Formula; Space group; System; Method; Remark; Result
manganese metal; I4̄3m, No. 217; isolated Sr solute atom; ML-r²SCAN; -; solution energy relative to the elemental solute 2.50 eV
tungsten aluminum hafnium oxide glass (W₀.₆Al₀.₂₈Hf₀.₁₂O₂.₄₆); -; -; ML-r2SCAN+rVV10; a learned potential made the glass; mass density (ρ) 5.33 g/cm^3
CaAgSF; Pccm, No. 49; -; ML-HSE; -; predicted band gap 2.71 eV
Sr9Hg9Bi2Te13Se2; Cmce; -; ML-r2SCAN+rVV10; -; formation enthalpy -1.10 eV per atom
LaCoSb; Pnma, No. 62; (101)-oriented surface; ML-r²SCAN; -; E_vac − E_F 2.58 eV
Ca₂ZnAg₃; Fmmm, No. 69; -; ML-r²SCAN; -; ω_p 5.65 eV
single-layer SnSe contacted by Rh (100); -; -; ML-r2SCAN+rVV10 with HSE06 band edges; this method failed a lab check; electron Schottky barrier 0.42 eV
P-Hf-Si-O glass (cation ratio P:Hf:Si = 76:15:9); -; -; ML-r2SCAN+rVV10; a learned potential made the glass; ΔE_form -2.55 eV per atom
LaZnO₂; P2₁/c, No. 14; neutral Va_Zn, Zn-rich; ML-r²SCAN; -; formation enthalpy 0.09 eV
aluminum silicon phosphorus boron oxide glass (Al₀.₆₄Si₀.₁₄P₀.₁₃B₀.₀₉O₁.₇); -; -; ML-r2SCAN with HSE06's shift; "a learned potential made the glass; this method failed a lab check"; predicted Tauc optical gap 6.39 eV
Al0.3125Ga0.6875As/In0.125Ga0.875As0.625Sb0.375 on InP(001); -; -; ML-HSE06 with spin–orbit coupling; this method failed a lab check; barrier height for electrons going from the first layer to the second layer -0.18 eV
Ca₂AlPO₆; R3, No. 146; -; ML-r²SCAN; -; ion-clamped dielectric constant 3.26
SnTa₂Se₄; Imm2, No. 44; neutral Va_Se, Se-rich; ML-r²SCAN; -; formation enthalpy 3.04 eV
Cr2O3Cl3; R-3; -; ML-r²SCAN; -; bulk elastic modulus 25.6 GPa
CdZn3S4; P-43m; Ga on Cd's site, in the growth that favours it most; ML-r2SCAN with HSE06 band edges; further charges may be stable; formation energy (E_F = E_g/2) -0.44 eV
C2/c CaAl₄O₇ (110) covered by P6₃/mmc Co (0001); -; -; ML-r2SCAN+rVV10; this method failed a lab check; W_sep 1.55 J/m²
zirconium yttrium silicon oxide glass (Zr₀.₆₉Y₀.₁₈Si₀.₁₃O₁.₉₁); -; -; ML-r2SCAN+rVV10; a learned potential made the glass; Young's modulus 126 GPa
WRhP; Pnma, No. 62; (001)-oriented surface; ML-r²SCAN; -; E_vac − E_F 4.54 eV
Y₂₄TiIn₆Sn₃Ir₂; P1, No. 1; -; ML-r²SCAN; -; predicted band gap 0.00 eV
manganoblödite (Na₂Mn(SO₄)₂·4H₂O); -; -; ML-r2SCAN+U+rVV10; -; effective mass of electrons 0.52 m_0
Fm3̄m AgCl (110) covered by Fm3̄m CaF₂ (110); -; -; ML-r2SCAN+rVV10; this method failed a lab check; W_sep 0.65 J/m²
Zn₂GeTiP₄; P3₁, No. 144; O_P; ML-DD-RSH-CAM; further charges may be stable; acceptor level (0/-1) above E_v 0.90 eV
In2SnTe4; P-1; -; ML-HSE; -; predicted band gap 0.64 eV
BiYO3/PbHf0.75Ti0.25O3 on NdGaO3(001); -; -; an ML model of a dielectric-dependent hybrid with spin–orbit coupling; this method failed a lab check; barrier height for holes going from the first layer to the second layer 0.29 eV
Sc₃LaTe₂; Immm, No. 71; -; ML-r2SCAN+rVV10; -; bulk elastic modulus 64 GPa
Co₃Mn₄B₃; P6₃mc, No. 186; -; ML-GGA-PBEsol; -; modulus of elasticity in shear 124 GPa
Al₂Si₄S₁₁; P1̄, No. 2; -; ML-r2SCAN+rVV10, quasi-harmonic to first order; -; mean linear thermal expansion coefficient at 300 K from r2SCAN 12.6 ppm/°C
AgAl(SO₄)₂; C2/m, No. 12; -; ML-r²SCAN; -; static k value 7.3
AuScSnS₃; Cmcm, No. 63; -; ML-r2SCAN+rVV10; -; bulk elastic modulus 56 GPa
P2/c ScNbO₄ (111̄)/Pbca HfO₂ (010) heterostructure; -; -; ML-r2SCAN+rVV10 with HSE06 band edges; -; barrier height for holes going from the film to the substrate 0.13 eV
amorphous As51Mg29In20 oxide; -; -; ML-r²SCAN; a learned potential made the glass; energy of formation per atom -2.27 eV per atom
ordered BaMg₀.₅Zn₁.₅; R3̄m, No. 166; -; ML-r²SCAN; -; ω_p 4.04 eV